{"compound": "TaSi₂(0001)/SrCN₂(011̄2) junction", "method": "ML-r2SCAN+rVV10", "remark": "this method failed a lab check", "work of separation [J/m²]": 1.0}
{"compound": "Ga₁₂Ge₃₆S₅₂ glass", "method": "ML-r2SCAN+D3", "remark": "a learned potential made the glass", "formation energy [eV/atom]": -0.3}